Output of a DFT surrogate for known or invented materials (not simulated directly):

NdBiTiO6 (space group No. 149) / ML-r²SCAN+rVV10 / formation enthalpy: -2.6 eV atom⁻¹
Nb3V3FeSi4 (space group No. 8) / ML-DFT-r2SCAN / formation enthalpy: -0.6 eV atom⁻¹
ZnCuO4 (space group No. 25) / ML-DFT-r2SCAN / formation enthalpy: -0.5 eV atom⁻¹
ZnGa3SnP5 (space group No. 21) / ML-DFT-r2SCAN / formation enthalpy: -0.4 eV atom⁻¹
AlPdB4 (space group Pbam) / ML-DFT-r2SCAN / formation enthalpy: 0.0 eV atom⁻¹
Ge16H8S3 (space group No. 31) / ML-r²SCAN+rVV10 / formation enthalpy: 0.0 eV atom⁻¹
La3Mg5Ga2 (space group No. 187) / ML-DFT-r2SCAN / formation enthalpy: -0.3 eV atom⁻¹
BaCaZr8Bi16 (space group No. 139) / ML-DFT-r2SCAN / formation enthalpy: -0.5 eV atom⁻¹